A fitted model's guesses for real and hypothetical materials:

[ML-r2SCAN on a learned potential's paths] Sc₅Tl₆ (I4/mmm), vacancy-mediated Tl self-diffusion, path: the easiest: migration barrier = 0.56 eV
[ML-DD-RSH-CAM] MgGa₂S₄ (P-42m), S vacancy (remark: further charges may be stable): transition level above valence band (0/-1) = 3.41 eV
[ML-r2SCAN on a learned potential's paths] K2S3O6 (Pnma), S migration by the vacancy mechanism, charge: 2, path: the easiest: migration barrier = 0.82 eV
[ML-r2SCAN+rVV10] C15H13FN2O3 (P-1), (010) surface: surface energy = 0.13 J/m2
[ML-r2SCAN+rVV10] CsRbZrSe₃ (C2/m): energy of formation = -1.59 eV/atom
[ML-r2SCAN+rVV10] amorphous Si89Mo11 oxide (remark: a learned potential made the glass): formation energy = -2.90 eV/atom
[ML-r2SCAN+rVV10 with HSE06 band edges] HoAs (100) (Fm-3m) on top of AgSbF₆ (110) (Ia-3) (remark: this method failed a lab check; 4f levels left out): electron barrier = 0.31 eV
[ML-r2SCAN+rVV10] Hf₀.₅Zr₀.₃₆Bi₀.₁₄O₁.₉₃ glass (remark: a learned potential made the glass): formation energy = -3.43 eV/atom